Approximate values: calculated results with some random noise added.

For vanadium migration by the interstitial mechanism in ZnO (P63mc, wurtzite, charge +2, unpaired electrons: 3) (remark: In r2SCAN a form with the displaced host atom further from the guest, or the host further rearranged, lies up to 0.2 eV below the lowest compact form; At the lowest form or the saddle a carrier is only weakly bound, and spreads over much of the supercell), we find the approximate DFT (r2SCAN) migration energy barrier Em parallel to the (0 0 1) plane to be 1.5 eV.
For the binding energy Eb for neutral pair from neutral constituents (positive = bound) for Mg on Cu's site next to Mg on Cu's site in Cu2O (Pn-3m) (remark: the host may rearrange around Mg_Cu–Mg_Cu(0)), the approximate hybrid DFT (HSE06) value is 2.56 eV.
Approximate DFT (r2SCAN) puts the trap level Et − Ev (+1/0) for calcium substituting for aluminum next to titanium substituting for aluminum in corundum (Al2O3) at -0.29 eV.
Using approximate DFT (r2SCAN), we find that the upper bound to the energy barrier for migration in three dimensions for diffusion of oxygen-site carbon via oxygen vacancies in tetragonal ZrSiO4 (I41/amd, zircon-type, neutral) (remark: In r2SCAN a form with the empty site further from the guest, or the host further rearranged, lies up to 0.8 eV below the lowest compact form) is 2.6 eV.
The approximate DFT (r2SCAN) number for the segregation energy at the most favorable site of Au with Ca in solid solution (900 K) is about -0.24 eV.
The approximate r2SCAN+rVV10 with HSE06 band edges number for the electron Schottky barrier of an orthorhombic ZrSi(111) contact to trigonal HfS2(0001) (remark: this method failed a lab check: a barrier's change between two metals on one substrate) is about 0.4 eV.
When C on O's site next to interstitial Ga in β-Ga2O3 (C2/m) is treated with approximate DFT (r2SCAN), the trap level Et − Ev (+3/+1) is 0.68 eV.
If you need the migration energy barrier Em parallel to the (0 0 1) plane for phosphorus interstitial migration in hexagonal GaN (P63mc, wurtzite, +3 charge state), approximate hybrid DFT (HSE06) gives 1.53 eV.
